ML-r2SCAN gives NaSiBO4 (space group Pca21) an ε_elec from r2SCAN of 2.51. ML-r2SCAN predicts that Zn2SiO4 (space group P3) has an ε_elec from r2SCAN of 3.03. ML-r2SCAN gives Cs3AgTe (space group P4/nmm) an ε_elec from r2SCAN of 4.38. ML-HSE06 predicts that K₂TeF₇ (space group C2/c, No. 15) has a high-frequency relative permittivity of 2.20. ML-r2SCAN gives the uranium tungsten oxide UW₁₅O₄₈ (space group Amm2, No. 38) an ε_elec from r2SCAN of 5.57. ML-r2SCAN gives the cesium sodium rhenium nitride Cs₃NaRe₂N₆ (space group R3, No. 146) an ε_elec from r2SCAN of 4.17. ML-r2SCAN gives CaLaSiPS₆ (space group R3, No. 146) an ε_elec from r2SCAN of 4.88. ML-HSE06 gives Mg₆OS₅ (space group C2/m, No. 12) a high-frequency relative permittivity of 4.64.